# Values estimated by a neural network for known or invented materials (not first-principles results)

We ran ML-DFT-r2SCAN on Ti4EuAs2 (space group P42/mnm, No. 136) and found that its volume is 18.7 Å³/atom.

When BaRhGa3 (space group I4mm) is calculated with ML-DFT-r2SCAN, the sunlight absorbed by an opaque piece is 33.8 %.

When ZrCa4N4 (space group P-1, No. 2) is calculated with ML-r²SCAN shifted to the HSE06 gap, the efficiency of an ideal solar cell 0.5 μm thick by direct absorption is 8.0 %.

We ran ML-DFT-r2SCAN on OsMnAuSi2 (space group I-4m2, No. 119) and found that its reflectance (633 nm) is 49.9 %.